Formula  Space group  Case  Functional  Remark  Result
β-Al₀.₅Ga₁.₅O₃/β-Al₁.₂₅Ga₀.₇₅O₃ interface grown on β-Al₀.₇₅In₀.₂₅GaO₃(010)  -  -  an ML model of a dielectric-dependent hybrid + spin-orbit coupling  this method failed a lab check  conduction band offset ΔEc (positive if lower in β-Al₀.₅Ga₁.₅O₃) 0.81 eV
TiO2  Pbca  interstitial Ag  an ML model of the study of a defect (r2SCAN, against HSE06's band edges)  further charges may be stable  defect formation energy at mid-gap under the most favorable growth conditions 3.90 eV
amorphous Mo54Ta46 oxynitride with 45% N  -  -  ML-r2SCAN  a learned potential made the glass  ε(0) 23.8
hexagonal BaCaSi  P6̄2m  neutral Ca vacancy, Ca-rich  ML-r2SCAN  -  E_form 2.01 eV
amorphous Nb₀.₉Hf₀.₁O₂.₄₅/gallium nitride gate stack  -  -  ML-r2SCAN with hybrid band edges  a learned potential made the glass; this method failed a lab check  conduction band offset (Nb₀.₉Hf₀.₁O₂.₄₅ relative to GaN) 0.81 eV
IrSe₂ bilayer  -  -  ML-r2SCAN+rVV10  this method failed a lab check  work of separation 0.612 J m⁻²
tetragonal ScFe₄P₂  P4₂/mnm  Fe_Sc + Sc_Fe antisite pair, charge: 0  ML-r2SCAN  -  total energy change on exchanging the positions of two nearby atoms 2.86 eV
cubic Sc₃Nb₇Te₆CS₂  Fm3̄m  -  ML-r2SCAN  -  plasma frequency ωp 1.87 eV
hexagonal Mg₂GaSi₆  P6/mmm  -  ML-r2SCAN  -  modulus of rigidity (G) 26.8 GPa
orthorhombic BaBiO₂Br  Cmcm  O vacancy  ML-r2SCAN with HSE06 band edges  further charges may be stable  (0/−1) thermodynamic transition level above the valence band edge 3.72 eV
monolayer platinum disulfide on a tantalum nitride (100) electrode  -  -  ML-r2SCAN+rVV10  -  unrelaxed W_sep 2.85 J m⁻²
tetragonal Ba₂YZn  P4/mmm  -  ML-r2SCAN  -  plasma frequency ωp 2.63 eV